# Neural-network predictions for known or invented materials (not calculations)

compound & functional & remark & elastic modulus [GPa] \\
\hline
amorphous Y$_{2}$O$_{3}$–HfO$_{2}$–TiO$_{2}$–Al$_{2}$O$_{3}$ (34.5 mol% Y$_{2}$O$_{3}$, 35.2 mol% HfO$_{2}$, 23.9 mol% TiO$_{2}$, 6.3 mol% Al$_{2}$O$_{3}$) & ML-r²SCAN+rVV10 & a learned potential made the glass & 127 \\
amorphous TiO$_{2}$-ZrO$_{2}$ (molar ratio 74:26) & ML-r²SCAN+rVV10 & a learned potential made the glass & 129 \\
amorphous Nb86Ge14 oxide & ML-r²SCAN+rVV10 & a learned potential made the glass & 62 \\
amorphous Mo$_{42}$W$_{21}$N$_{37}$ (at.%) & ML-DFT-r2SCAN & a learned potential made the glass; the modulus is about 15% above a fully relaxed glass's & 222 \\
amorphous B$_{30}$Te$_{58}$S$_{12}$ (at.%) & ML-r²SCAN+rVV10 & a learned potential made the glass & 22.8 \\
amorphous Si21Ge19Te60 & ML-r²SCAN+rVV10 & a learned potential made the glass & 20.7 \\
amorphous B76Si24 oxide & ML-r²SCAN+rVV10 & a learned potential made the glass & 31.7 \\
amorphous Ti89Bi11 oxide & ML-r²SCAN+rVV10 & a learned potential made the glass & 114 \\
amorphous As$_{13}$Sb$_{24}$Se$_{63}$ (at.%) & ML-r²SCAN+rVV10 & a learned potential made the glass & 17.8 \\
amorphous SiO$_{2}$–K$_{2}$O–P$_{2}$O$_{5}$–Na$_{2}$O (79.5 mol% SiO$_{2}$, 12.7 mol% K$_{2}$O, 5.4 mol% P$_{2}$O$_{5}$, 2.4 mol% Na$_{2}$O) & ML-r²SCAN+rVV10 & a learned potential made the glass & 41.7 \\
amorphous Ag$_{33}$Ge$_{30}$Sb$_{37}$ (at.%) & ML-r²SCAN+rVV10 & a learned potential made the glass & 45.9 \\
amorphous ZnO–SnO$_{2}$–Ga$_{2}$O$_{3}$ (67.3 mol% ZnO, 30.6 mol% SnO$_{2}$, 2 mol% Ga$_{2}$O$_{3}$) & ML-r²SCAN+rVV10 & a learned potential made the glass & 108 \\
amorphous Ta$_{2}$O$_{5}$–Sc$_{2}$O$_{3}$ (78 mol% Ta$_{2}$O$_{5}$, 22 mol% Sc$_{2}$O$_{3}$) & ML-r²SCAN+rVV10 & a learned potential made the glass & 99 \\
amorphous As$_{4}$Se$_{74}$S$_{22}$ (at.%) & ML-r²SCAN+rVV10 & a learned potential made the glass & 10.9 \\
Fe$_{44}$Co$_{41}$P$_{15}$ glass (at.%) & ML-DFT-r2SCAN & a learned potential made the glass; the modulus is about 15% above a fully relaxed glass's & 156 \\
amorphous C$_{58}$Si$_{42}$ (mass density 2.297 g cm⁻³) & ML-r²SCAN+rVV10 & a learned potential made the glass & 191 \\